Estimated by a model fitted to DFT

{"compound": "AlB2-type YSi₂(112̄0)/Sr₃GeO(100) interface", "method": "surrogate r²SCAN+rVV10", "remark": "this method failed a lab check: work of separation", "work of separation [J m⁻²]": 0.9}
{"compound": "Rh(001)–baddeleyite-type ZrO₂(111) interface", "method": "surrogate r²SCAN+rVV10", "remark": "this method failed a lab check: a work of adhesion's change between two substrates", "work of separation [J m⁻²]": 1.62}
{"compound": "NbB₂(0001)/fcc Co(111) interface", "method": "surrogate r²SCAN+rVV10", "work of separation [J m⁻²]": 5.2}
{"compound": "LaSb(100)/TaP(001) interface", "method": "surrogate r²SCAN+rVV10", "work of separation [J m⁻²]": 2.94}
{"compound": "Zr(0001)–B-ended YB₂(0001) interface", "method": "surrogate r²SCAN+rVV10", "remark": "this method has passed no lab check, and failed one on pairs that react", "work of separation [J m⁻²]": 7.59}
{"compound": "trigonal La₂O₃(0001)/InVO₄(010) interface", "method": "surrogate r²SCAN+rVV10", "work of separation [J m⁻²]": 0.85}
{"compound": "SrZnO₂(100)/BAs(111)B interface", "method": "surrogate r²SCAN+rVV10", "work of separation [J m⁻²]": 1.16}
{"compound": "WC(101̄0)/NbSi₂(101̄0) interface", "method": "surrogate r²SCAN+rVV10", "work of separation [J m⁻²]": 3.58}
{"compound": "CoAl(110)–corundum-type In₂O₃(0001) interface", "method": "surrogate r²SCAN+rVV10", "remark": "this method failed a lab check: a work of adhesion's change between two substrates", "work of separation [J m⁻²]": 1.76}
{"compound": "P63/mmc CaIn2P2(0001) on P63/mmc K3Sb(10-10)", "method": "surrogate r²SCAN+rVV10", "work of separation [J m⁻²]": 0.84}
{"compound": "ZrW₂(100)/cubic GeTe(100) interface", "method": "surrogate r²SCAN+rVV10", "remark": "this method failed a lab check: work of separation", "work of separation [J m⁻²]": 3.32}
{"compound": "RuAl₂(001)/GaAs(100) interface", "method": "surrogate r²SCAN+rVV10", "work of separation [J m⁻²]": 1.84}
{"compound": "TiIr₃(100)/Pt(110) interface", "method": "surrogate r²SCAN+rVV10", "work of separation [J m⁻²]": 5.92}
{"compound": "NiAs(101̄0)/Nb₅Si₃(110) interface", "method": "surrogate r²SCAN+rVV10", "work of separation [J m⁻²]": 3.16}
{"compound": "SrRuO₃(010)/AlGaAs₂(100) [zincblende (110)] interface", "method": "surrogate r²SCAN+rVV10", "remark": "this method failed a lab check: work of separation", "work of separation [J m⁻²]": 1.6}
{"compound": "W₂B(101)/SrIn₂P₂(0001) interface", "method": "surrogate r²SCAN+rVV10", "remark": "this method failed a lab check: work of separation", "work of separation [J m⁻²]": 2.53}